Surrogate-model predictions

[ML-r²SCAN] trigonal GeO2 (P3121), carbon hopping between interstitial positions, α-quartz, q=-2: migration barrier = 1.77 eV
[surrogate HSE06] hafnon (HfSiO4), beryllium-lanthanum pair (Be(i)–La(Hf)): pairing energy (La(Hf)′ + Be(i)^{••} -> (La(Hf)-Be(i))^{•}, positive if bound) = 1.04 eV
[estimated HSE06] 4H-SiC (P63mc), Ag on C's site next to Si on C's site (remark: shallow levels aren't counted): donor ionization energy (+/0) = 1.97 eV
[ML-estimated r²SCAN] SiO2 (P3221), Br migration by the interstitial mechanism, α-quartz, charge -1: migration barrier = 0.24 eV
[surrogate r²SCAN] cubic ZnS (F-43m), gallium hopping between interstitial positions, zinc-blende, q=+1: migration barrier = 1.01 eV
[ML-estimated HSE06] Si, lithium-hydrogen pair (Li(i)–H(i)): pairing energy (H(i)′ + Li(i)^{•} -> (H(i)-Li(i))^{×}, positive if bound) = 1.09 eV
[estimated HSE06] anatase (TiO2), tellurium-tin pair (TeO–SnTi): pairing energy (Sn(Ti)^{×} + Te(O)^{×} -> (Sn(Ti)-Te(O))^{×}, positive if bound) = 0.07 eV
[ML-HSE06] zinc-blende CdTe (F-43m), Be on Cd's site next to Hf on Cd's site: pairing energy (neutral pair from neutral constituents, positive if bound) = 0.09 eV
[estimated HSE06] 2H-WSe2, carbon-aluminum pair (CW–AlW): pairing energy (EF at midgap, positive if bound) = 0.44 eV
[estimated HSE06] monoclinic Ga2O3, defect pair of vanadium at an interstitial site and a beryllium atom occupying a gallium lattice site: pairing energy (Be(Ga)′ + vanadium(i)^{•} -> (Be(Ga)-vanadium(i))^{×}, positive if bound) = 1.05 eV
[surrogate HSE06] Ge, carbon-gallium pair (C(i)–Ga(Ge)): pairing energy (Ga(Ge)′ + C(i)^{•} -> (Ga(Ge)-C(i))^{×}, positive if bound) = 0.71 eV
[ML-predicted HSE06] ZnSe, rhenium-germanium pair (ReZn–GeZn): pairing energy (Ge(Zn)^{••} + Re(Zn)^{•} -> (Ge(Zn)-Re(Zn))^{•••}, positive if bound) = -0.54 eV
[ML-predicted HSE06] wurtzite GaN (P63mc), Li on Ga's site next to Nb on Ga's site: pairing energy (Li(Ga)′′ + Nb(Ga)^{••} -> (Li(Ga)-Nb(Ga))^{×}, positive if bound) = 2.25 eV
[ML-predicted HSE06] tetragonal SrTiO3 (I4/mcm), N on O's site next to S on O's site (remark: shallow levels aren't counted): trap level Et − Ev (+/-) = 1.93 eV
[surrogate HSE06] AlN, defect pair of vanadium at an interstitial site and an iron atom occupying an aluminum lattice site (remark: shallow levels aren't counted): trap level Et − Ev (+/0) = 3.17 eV
[estimated r²SCAN] HfO2 (Pca21), Te migration by the vacancy mechanism, polar orthorhombic, on O's site, paired with a vacancy of O, charge -2: migration barrier = 3.58 eV
[surrogate HSE06] h-BN, lutetium-boron pair (LuB–BN) (remark: shallow levels aren't counted): trap level Et − Ev (+/0) = 2.07 eV
[ML-HSE06] InGaZnO4 (P2/m), Ca on In's site next to Y on In's site, an ordered alloy: pairing energy (EF at midgap, positive if bound) = 0.05 eV
[ML-predicted HSE06] rhombohedral perovskite LaAlO3, antimony-potassium pair (SbAl–KAl): pairing energy (K(Al)′ + Sb(Al)^{••} -> (K(Al)-Sb(Al))^{•}, positive if bound) = 0.48 eV
[ML-HSE06] wurtzite BeO (P63mc), B on Be's site next to interstitial Li: pairing energy (B(Be)′′′ + Li(i)′ -> (B(Be)-Li(i))′′′′, positive if bound) = 2.56 eV
[estimated HSE06] α-SnO, silicon-magnesium pair (SiSn–MgSn): pairing energy (Mg(Sn)′′ + Si(Sn)^{×} -> (Mg(Sn)-Si(Sn))′′, positive if bound) = 0.07 eV
[ML-HSE06] cubic C (Fd-3m), copper-carbon pair (Cu(i)–C(i)): pairing energy (C(i)′ + Cu(i)^{×} -> (C(i)-Cu(i))′, positive if bound) = 4.52 eV
[ML-HSE06] c-In2O3, manganese-gallium pair (Mn(i)–Ga(In)) (remark: shallow levels aren't counted): trap level Et − Ev (2+/+) = 2.01 eV
[surrogate HSE06] 2H-MoS2 (P63/mmc), Nb on Mo's site next to Ti on Mo's site: pairing energy (Nb(Mo)′ + Ti(Mo)′′ -> (Nb(Mo)-Ti(Mo))′′′, positive if bound) = -1.02 eV